A fitted model's guesses for real and hypothetical materials (not calculations):

[ML-DFT-HSE06] rhombohedral AgCa₂InTe₄ (R3), Vac_In defect (remark: further charges may be stable): donor level (0/+) above Ev = 0.60 eV
[ML-r2SCAN+rVV10 with HSE06 band edges] trigonal Ca₂P₂Sr (P3̄m1), Si_P defect (remark: further charges may be stable): donor level (0/+) above Ev = 0.42 eV